Estimates for ideal, clean interfaces

Calculations on Ti<sub>5</sub>Al<sub>2</sub>C<sub>3</sub>(0001)/IrGe<sub>4</sub>(0001) with surrogate r2SCAN+rVV10 yield an ideal work of separation of 4.1 J/m^2.
With surrogate r2SCAN+rVV10, we obtain for P-3m1 CaZn2P2(10-11) on Pmna PdP2O6(210) an ideal work of separation of 1.4 J/m^2.
Calculations on Cmce CoGe2(201) on Fm-3m Rh(110) with surrogate r2SCAN+rVV10 yield an ideal work of separation of 4.1 J/m^2.
Calculations on Co<sub>2</sub>MnGa(111)/Mg(10-10) with surrogate r2SCAN+rVV10 yield an ideal work of separation of 3 J/m^2.
With surrogate r2SCAN+rVV10, we obtain for Na(100)/LuVO<sub>4</sub>(110) (remark: this method failed a lab check: work of separation) an ideal work of separation of 0.8 J/m^2.
With surrogate r2SCAN+rVV10, we obtain for TiSe(10-10)/LuIr<sub>2</sub>(110) an ideal work of separation of 2.8 J/m^2.
Calculations on Co<sub>2</sub>Al<sub>9</sub>(101)/Cs<sub>2</sub>GeF<sub>6</sub>(111) with surrogate r2SCAN+rVV10 (remark: this method failed a lab check: work of separation) yield an ideal work of separation of 0.5 J/m^2.
With surrogate r2SCAN+rVV10, we obtain for RuGa<sub>2</sub>(111)/KO(110) an ideal work of separation of 0.9 J/m^2.
Calculations on FeAs<sub>2</sub>(010)/YCuS<sub>2</sub>(001) with surrogate r2SCAN+rVV10 yield an ideal work of separation of 0.4 J/m^2.
With surrogate r2SCAN+rVV10, we obtain for TiAl(101)/CaF<sub>2</sub>(110) (fluorite type) (remark: this method failed a lab check: a work of adhesion's change between two substrates) an ideal work of separation of 0.6 J/m^2.
With surrogate r2SCAN+rVV10, we obtain for Ho(0001)/Li(111) an ideal work of separation of 1.5 J/m^2.
Calculations on Pm-3m SmRh(100) on F-43m ZnS(100) with surrogate r2SCAN+rVV10 (remark: this method failed a lab check: work of separation) yield an ideal work of separation of 2.4 J/m^2.
Calculations on CoSi<sub>2</sub>(111)/TaIrTe<sub>4</sub>(001) with surrogate r2SCAN+rVV10 yield an ideal work of separation of 0.6 J/m^2.
Calculations on LaCu<sub>2</sub>(0001)/Fe(110) with surrogate r2SCAN+rVV10 yield an ideal work of separation of 2.9 J/m^2.
Calculations on RbN<sub>3</sub>(001)/KLaO<sub>2</sub>(0001) with surrogate r2SCAN+rVV10 yield an ideal work of separation of 0.3 J/m^2.
With surrogate r2SCAN+rVV10, we obtain for VB(010)/Rb<sub>2</sub>Te(110) (remark: this method failed a lab check: work of separation) an ideal work of separation of 0.9 J/m^2.
With surrogate r2SCAN+rVV10, we obtain for P2/c ScNbO4(110) on Pca21 ZrO2(100) an ideal work of separation of 1.9 J/m^2.
With surrogate r2SCAN+rVV10, we obtain for LaBr<sub>3</sub>(11-20)/SrMg<sub>2</sub>Sb<sub>2</sub>(10-11) an ideal work of separation of 0.4 J/m^2.
With surrogate r2SCAN+rVV10, we obtain for Fm-3m Pb(100) on P-6m2 WC(10-10) an ideal work of separation of 1.6 J/m^2.
Calculations on PtSb(10-11)/hexagonal BN(0001) with surrogate r2SCAN+rVV10 (remark: this method failed a lab check: work of separation) yield an ideal work of separation of 0.4 J/m^2.
With surrogate r2SCAN+rVV10, we obtain for the Cu₂ZnGeS₄(110)/BaO(100) interface an ideal work of separation of 0.5 J/m^2.
With surrogate r2SCAN+rVV10, we obtain for Cd(0001)/ErMg(100) an ideal work of separation of 1.9 J/m^2.
Calculations on P63/mmc Ti(0001) on Pnma SrRuO3(100) with surrogate r2SCAN+rVV10 yield an ideal work of separation of 4.6 J/m^2.
Calculations on CdCl<sub>2</sub>(0001)/Ca<sub>3</sub>GeO(121) with surrogate r2SCAN+rVV10 yield an ideal work of separation of 0.6 J/m^2.
Calculations on Fm-3m ScS(100) on Fd-3m MgIn2S4(100) with surrogate r2SCAN+rVV10 (remark: this method failed a lab check: work of separation) yield an ideal work of separation of 1.1 J/m^2.
Calculations on AuSn<sub>4</sub>(001)/MgBr<sub>2</sub>(0001) with surrogate r2SCAN+rVV10 (remark: this method failed a lab check: work of separation) yield an ideal work of separation of 0.2 J/m^2.
Calculations on Fm-3m PaAs(100) on Pnnm PtGe2(110) with surrogate r2SCAN+rVV10 yield an ideal work of separation of 1.7 J/m^2.
With surrogate r2SCAN+rVV10, we obtain for K(111)/CaF<sub>2</sub>(111) (remark: this method failed a lab check: work of separation) an ideal work of separation of 0.3 J/m^2.
With surrogate r2SCAN+rVV10, we obtain for P6/mmm AlB2(0001) on Im-3m Nb(110) an ideal work of separation of 6 J/m^2.
With surrogate r2SCAN+rVV10, we obtain for I4/mmm Ca4As2O(101) on I4/m Ga2Te5(100) an ideal work of separation of 0.7 J/m^2.
With surrogate r2SCAN+rVV10, we obtain for InBr(010)/trigonal GeO<sub>2</sub>(10-11) an ideal work of separation of 0.8 J/m^2.
With surrogate r2SCAN+rVV10, we obtain for AuZn(111)/HfS<sub>2</sub>(0001) (remark: this method failed a lab check: work of separation) an ideal work of separation of 0.6 J/m^2.